Estimates from a network trained on simulations for known or invented materials (not first-principles results).

ML-r2SCAN+rVV10 predicts that Li₃LuI₆ (space group C2) has an electron effective mass for density of states calculations of 2.30 m_e.